- Li₂CuAsS₄ in I-4: ML-DFT (r2SCAN) first moment of the normalized phonon density of states 239 1/cm